Calculated results with some random noise added

- HfZrO4 in Pc, substitutional F on the O sublattice beside Al on the Zr site, an ordered alloy: approximate HSE06 binding energy (positive if they attract) (Al_Zr(-1) + F_O(+1) → Al_Zr–F_O(0)) 0.5 eV
- β-Si3N4, complex of C at a N site and Mg in place of one Si atom: approximate HSE06 (remark: C_N–Mg_Si can rearrange into a lower defect) binding energy of the pair in charge state 0 0.99 eV
- m-ZrO2, vacancy left by a missing O atom and Si substituting for Zr side by side: approximate HSE06 E_B (neutral) 0.75 eV
- In0.5Ga0.5As, with In and Ga in alternate (001) planes (the real alloy is mostly random), sulfur in place of one arsenic atom next to sulfur substituting for arsenic: approximate HSE06 equilibrium binding energy at the valence band's top -0.22 eV
- monoclinic HfO2, Sn replacing a Hf atom next to W substituting for Hf: approximate HSE06 binding energy of the neutral pair 0.45 eV
- corundum (Al2O3), Zr_Al substitution beside a Mg_Al substitution: approximate HSE06 energy released by the reaction Mg_Al(-1) + Zr_Al(0) → Mg_Al–Zr_Al(-1) 0.42 eV
- zinc-blende GaAs in F-43m, S on As's site next to interstitial H: approximate HSE06 binding energy (positive if they attract) (between neutral defects) 1.27 eV
- alpha-quartz SiO2, Ge on the Si sublattice next to substitutional S on the O site: approximate HSE06 binding energy (positive if they attract) (Ge_Si(0) + S_O(+1) → Ge_Si–S_O(+1)) -0.11 eV
- zinc-blende GaP in F-43m, nearest-neighbor pair of S on the P site and N substituting for P: approximate HSE06 binding energy (positive if they attract) (between neutral defects) 0.59 eV
- crystalline InGaZnO4, with Ga and Zn ordered in rows, one Li atom in place of a host Zn atom next to the W_In substitutional defect: approximate HSE06 charge-neutral pair binding energy 3 eV
- bixbyite Y2O3, Al occupying one Y site immediately neighbouring Ca substituting for Y: approximate HSE06 binding energy in the neutral charge state 0.34 eV
- wurtzite GaN in P63mc, first-neighbour pair formed by In occupying one Ga site and an empty Ga lattice site: approximate HSE06 (remark: In_Ga–v_Ga can rearrange into a lower defect) binding energy (positive if they attract) (Fermi level at the conduction band's bottom) -0.05 eV
- zinc-blende ZnSe, 1NN complex of the Al-on-Zn substitution with Cl on the Se sublattice: approximate HSE06 pair binding energy (Al_Zn(+1) + Cl_Se(+1) → Al_Zn–Cl_Se(+2)) -0.4 eV
- c-Si, complex of As at a Si site and a Zn_Si substitution: approximate HSE06 binding energy for As_Si(+1) + Zn_Si(-1) → As_Si–Zn_Si(0) 0.84 eV
- hexagonal La2O3 in P-3m1, nearest-neighbour configuration of one Al atom in place of a host La atom and one O atom in an interstitial position: approximate HSE06 binding energy of the complex formed via Al_La(0) + O_i(-2) → Al_La–O_i(-2) 0.85 eV
- wurtzite AlN in P63mc, Sc on the Al sublattice directly beside the Hf_Al substitutional defect: approximate HSE06 binding energy at E_F = the conduction band's bottom 0.62 eV
- 4H-SiC, chlorine atom occupying a carbon site paired with phosphorus at a carbon site: approximate HSE06 binding energy of the pair in charge state -1 0.36 eV
- β-Ga2O3 in C2/m, single Zn atom replacing Ga with one Ge atom in place of a host Ga atom as its nearest neighbour: approximate HSE06 association energy for Ge_Ga(+1) + Zn_Ga(+1) → Ge_Ga–Zn_Ga(+2) -0.24 eV
- rutile GeO2, empty Ge lattice site and one Si atom in place of a host Ge atom on neighbouring sites: approximate HSE06 (remark: Si_Ge–v_Ge(+2) can rearrange into a lower defect; Si_Ge–v_Ge can rearrange into a lower defect; v_Ge(0) can rearrange into a lower defect; the host may rearrange around v_Ge(0); v_Ge can rearrange into a lower defect) pair binding energy (Si_Ge(0) + v_Ge(0) + 2 h⁺ → Si_Ge–v_Ge(+2)) 0.54 eV
- bixbyite In2O3, nearest-neighbor pair of a vacancy on the In site and substitutional Zr on the In sublattice: approximate HSE06 (remark: Zr_In–v_In(+2) can rearrange into a lower defect; the host may rearrange around Zr_In–v_In(+2); v_In(+2) can rearrange into a lower defect; the host may rearrange around v_In(+2)) equilibrium binding energy at the host's own trapped hole's level -0.28 eV
- 2H-MoS2, complex of selenium at a sulfur site and tungsten on the molybdenum site: approximate HSE06 binding energy (positive if they attract) (Se_S(0) + W_Mo(0) → Se_S–W_Mo(0)) 0.2 eV
- tetragonal SrTiO3 in I4/mcm, nearest-neighbor pair of scandium replacing a titanium atom and substitutional niobium on the titanium sublattice: approximate HSE06 (remark: sensitive to the host's soft mode; the perfect host can distort, which the reference lacks) binding energy (positive if they attract) (between neutral defects) 2.99 eV
- B1 MgO, B-on-Mg substitution and substitutional Li on the Mg site on neighbouring sites: approximate HSE06 neutral binding energy 6.76 eV